Approximate values: calculated results with some random noise added.

Modelling the vacancy-Zn pair (V<sub>In</sub>–Zn<sub>In</sub>) in zinc-blende indium phosphide (remark: Zn_In–v_In(0) can rearrange into a lower defect; the host may rearrange around Zn_In–v_In(0); Zn_In–v_In can rearrange into a lower defect) with approximate HSE06, one finds that the (3−/0) level relative to the valence band maximum is about 0.96 eV.
The value we adopt for the approximate HSE06 (0/1+) level relative to the valence band maximum of an interstitial C atom in diamond cubic silicon is about 0.3 eV.
At the approximate HSE06 level, the (2−/0) level relative to the valence band maximum for the Y-C pair (Y<sub>Hf</sub>–C<sub>O</sub>) in m-hafnia is about 3.16 eV.
For a system consisting of Zr on Si's site next to Zr on Si's site in alpha-quartz SiO2 (P3221), the approximate PBE0 (0/1+) level relative to the valence band maximum is 1.46 eV.
Note that the approximate r2SCAN (1+/2+) level relative to the valence band maximum for Mg on Hf's site next to Sr on Hf's site in HfZrO4 (Pc, an ordered alloy) (remark: the host may rearrange around Mg_Hf–Sr_Hf(+2); the host may rearrange around Mg_Hf–Sr_Hf(+1)) is about 0.4 eV.
Using approximate HSE06, we find that the (3−/1−) level relative to the valence band maximum for Ba on Hf's site next to interstitial Li in monoclinic HfO2 (P21/c) (remark: at or just beyond a band edge in HSE06) is 5.6 eV.
The value we adopt for the approximate r2SCAN (4−/2−) level relative to the valence band maximum of C on O's site next to Mg on Hf's site in HfZrO4 (Pc, an ordered alloy) is 3.02 eV.
The approximate HSE06 number for the (1−/1+) level relative to the valence band maximum of the O-Hf pair (O<sub>i</sub>–Hf<sub>Ga</sub>) in monoclinic gallium(III) oxide is about 2.26 eV.
If approximate HSE06 is used for Ga on Hf's site next to Y on Zr's site in HfZrO4 (Pc, an ordered alloy) (remark: the host may rearrange around Ga_Hf–Y_Zr(+1)), the resulting (0/1+) level relative to the valence band maximum is about 0.01 eV.
